Surrogate-model predictions

formula  method  remark  work of separation [J/m²]
α-Pt2Si(112) on a tetragonal tantalum phosphide (001) substrate  ML-r2SCAN+rVV10  -  4.31
Fd-3m YPt2(111) on Fm-3m Rb2Se(111)  ML-r2SCAN+rVV10  this method failed a lab check: work of separation  1.19
tetragonal titanium trialuminide (001) on an orthorhombic BaPd(010) substrate  ML-r2SCAN+rVV10  -  1.34
tetragonal V8N(100) on a zinc-blende zinc telluride (100) substrate  ML-r2SCAN+rVV10  this method failed a lab check: work of separation  2.27
rutile iridium oxide (101) on an orthorhombic Pd3S(111) substrate  ML-r2SCAN+rVV10  -  2.13
C2/m CuAl(11-2) on P42/mnm CrO2(110)  ML-r2SCAN+rVV10  -  2.5
rhombohedral nickel titanate (0001) on an antifluorite sodium telluride (111) substrate  ML-r2SCAN+rVV10  -  1.51
hexagonal zirconium(10-11) on a chalcopyrite silver gallium telluride (101) substrate  ML-r2SCAN+rVV10  this method failed a lab check: work of separation  2.38